Crystal	Symmetry	Case	Method	Remark	Result
rhombohedral Fe4Pt3Cu	R-3m, No. 166	Cu_Pt–Pt_Cu double antisite, charge: 0	ML-r2SCAN	-	energy to exchange two nearby atoms -0.01 eV
ZnO/InGaN (12.5% In) heterojunction, (10−10) orientation, at the in-plane lattice constant of ZnO	-	-	ML-HSE06 + spin-orbit coupling	this method failed a lab check	electron barrier from the first layer into the second -0.01 eV
amorphous Si55Co24Ti15Zn6 oxide	-	-	ML-r2SCAN+rVV10	a learned potential made the glass	formation energy -2.74 eV/atom
TaSi2(10-10) on MgRh2O4(110)	-	-	ML-r2SCAN+rVV10 with HSE06 band edges	this method failed a lab check	electron barrier 1.36 eV
triclinic Fr2Y3Sb5O15	P-1, No. 2	-	ML-r2SCAN+rVV10	-	energy of formation -2.31 eV/atom
amorphous Si52B48 at 2.292 g/cm³	-	-	ML-r2SCAN+rVV10	a learned potential made the glass	formation energy 0.32 eV/atom
triclinic Li3Sb17S27	P1, No. 1	-	ML-r2SCAN+rVV10	-	mean electron mass 0.79 m_e
InP(110)/PdGe interface	-	-	ML-r2SCAN	-	interface energy 0.74 J/m²
amorphous Sb60Ge18Zn11Hf11 oxide	-	-	ML-r2SCAN with HSE06's shift	a learned potential made the glass; this method failed a lab check	predicted Tauc gap 3.17 eV
CsTi2Ru4As2	I4/mmm	-	ML-r2SCAN	-	energy of formation -0.54 eV/atom
V2Mn5Co2Al3	P4mm	-	ML-r2SCAN	-	shear modulus 88 GPa
hexagonal Ni	P6_3/mmc, No. 194	dilute limit of Ru doping	ML-r2SCAN	-	heat of solution from its element 0.45 eV
cubic La3ScO	Pm-3m, No. 221	(211) face	ML-r2SCAN+rVV10	-	surface energy 1.17 J/m2
tetragonal Dy2MgGe2	P4/mbm, No. 127	(100) face	ML-r2SCAN	-	surface energy 1.31 J/m2
tetragonal Sr3CrSbS7	I4mm, No. 107	-	ML-r2SCAN+U	-	mean electron mass 0.65 m_e
non-crystalline Ge4Se53S43	-	-	ML-r2SCAN+rVV10	a learned potential made the glass	Young's modulus 10.6 GPa
GaAs0.25Sb0.75/AlAs0.3125P0.0625Sb0.625 on GaSb(001)	-	-	ML-HSE06 + spin-orbit coupling	this method failed a lab check	electron barrier from the first layer into the second 0.45 eV
Pt3Sn(111) on ZrO2(−111) (baddeleyite structure)	-	-	ML-r2SCAN+rVV10 with HSE06 band edges	-	electron barrier 2.02 eV
amorphous La43Al26Si19Ga12 oxynitride with 28% N	-	-	ML-r2SCAN with HSE06's shift	a learned potential made the glass; this method failed a lab check	predicted Tauc gap 4.05 eV
tetragonal Li2CdSiTeS3	P4_2/mcm, No. 132	-	ML-r2SCAN	-	electronic permittivity 4.93
Cs2HoScS4	P2/c	(121) surface	ML-r2SCAN+rVV10	4f levels left out	ionization energy 4.46 eV
SrCaMgSi2O7	P21	-	ML-r2SCAN+rVV10	-	predicted band gap 5.27 eV
Pd(100)/GaTe monolayer junction	-	-	ML-r2SCAN+rVV10	-	unrelaxed work of separation 1.57 J/m²
In	Fm-3m	dilute Sr solute	ML-r2SCAN	-	heat of solution from its element -1.37 eV
monoclinic K3FeIn2O6	C2/m, No. 12	-	ML-r2SCAN	-	mean electron mass 2.66 m_e
orthorhombic Tb16Co8Ge8Se5S35	Pmn2_1, No. 31	(120) face, from the bulk band edges	ML-HSE06	4f levels left out	ionization energy 5.47 eV
GdSc2Ga6	P6/mmm	-	ML-r2SCAN	-	plasma frequency 4.39 eV
rhombohedral Y3Co8Ni	R-3m, No. 166	-	ML-r2SCAN	-	predicted band gap 0.00 eV
monoclinic ZnTeSeO5	Cc, No. 9	at 300 K	ML-r2SCAN	-	isotopically pure lattice thermal conductivity 1.66 W/(m K)
Pt3Sn(111) on HfO2(111) (baddeleyite structure)	-	-	ML-r2SCAN+rVV10 with HSE06 band edges	-	electron barrier 2.32 eV
hexagonal SiP2O7	P6_3/m, No. 176	substitutional N on the O site, in the growth that favours it most	ML-r2SCAN with HSE06 band edges	further charges may be stable	formation energy with Fermi level in mid gap 0.95 eV
triclinic Bi8Ga16SeS31	P1, No. 1	-	ML-r2SCAN+rVV10	-	shear modulus 20.3 GPa